Estimated by a model fitted to DFT

Formula  Symmetry  Case  Functional  Remark  Result
alpha-quartz SiO2  P3221  Ag on Si's site next to P on Si's site  surrogate HSE06 hybrid DFT  -  Eb for Ag_Si⁰ + P_Si⁺ ⇌ (Ag_Si-P_Si)⁺ (energy released on pairing) 0.92 eV
TiO2  P42/mnm  As migration by the interstitial mechanism, rutile, charge +1  surrogate HSE06 hybrid DFT  -  migration barrier 0.87 eV
HfZrO4  Pc  Ga on Hf's site next to Zn on Hf's site, an ordered alloy  ML-HSE06 hybrid DFT  -  Eb for neutral defects (energy released on pairing) 0.96 eV
monoclinic hafnia  P21/c  Na substituting for Hf paired with Sr substituting for Hf  ML-HSE06 hybrid DFT  shallow levels aren't counted  (3-/5-) CTL above the VBM 2.54 eV
wurtzite ZnO  P63mc  interstitial Zn next to interstitial Zn  ML-predicted HSE06 hybrid DFT  shallow levels aren't counted  (4+/2+) CTL below the CBM 0.54 eV
zinc-blende cadmium telluride  F-43m  F substituting for Te paired with I substituting for Te  ML-predicted HSE06 hybrid DFT  shallow levels aren't counted  (2+/0) CTL above the VBM 1.14 eV
m-zirconium dioxide  -  Ge substituting for Zr paired with In substituting for Zr  surrogate HSE06 hybrid DFT  -  Eb for Ge_Zr⁺ + In_Zr⁰ ⇌ (Ge_Zr-In_Zr)⁺ (energy released on pairing) 0.42 eV
monoclinic gallium(III) oxide  -  Cu substituting for Ga paired with an O self-interstitial  surrogate HSE06 hybrid DFT  -  Eb for Cu_Ga⁰ + O_i⁰ ⇌ (Cu_Ga-O_i)⁰ (energy released on pairing) 1.04 eV